# ML estimates (not calculations)

| formula | method | remark | work of separation W<sub>sep</sub> [J m-2] |
|---|---|---|---|
| Fd-3m LaPt<sub>2</sub>(100)/P6<sub>3</sub>/m Si<sub>3</sub>N<sub>4</sub>(10-10) interface | ML-r2SCAN+rVV10 | this method failed a lab check | 2.99 |